Values estimated by a neural network (not simulated directly):

Within ML-r2SCAN, the (001) surface of HfSi3 (space group I4/mmm) is found to have a surface energy γ of 1.4 J m-2.